These calculated values have been blurred a little, so none is exact

crystal	symmetry	case	functional	remark	result
HfO2	Pca21	C on O's site next to Sr on Hf's site	approximate HSE06	C_O–Sr_Hf(+4) has rearranged away from the named sites; C_O–Sr_Hf(+4) may not be converged; the host may rearrange around C_O(+6); C_O(+6) may not be converged	E<sub>bind</sub> for C<sub>O</sub><sup>••••••</sup> + Sr<sub>Hf</sub>′′ -> (C<sub>O</sub>-Sr<sub>Hf</sub>)<sup>••••</sup> (energy cost of separating the pair) 2.72 eV
4H-silicon carbide	-	Mg<sub>Si</sub>-O<sub>i</sub>	approximate HSE06	-	E<sub>bind</sub> for Mg<sub>Si</sub>′′ + O<sub>i</sub><sup>×</sup> -> (Mg<sub>Si</sub>-O<sub>i</sub>)′′ (energy cost of separating the pair) -0.01 eV
HfZrO4	Pc	Al on Zr's site next to Ti on Hf's site, an ordered alloy	approximate HSE06	-	E<sub>bind</sub> for Al<sub>Zr</sub>′ + Ti<sub>Hf</sub>′ -> (Al<sub>Zr</sub>-Ti<sub>Hf</sub>)′′ (energy cost of separating the pair) 0.28 eV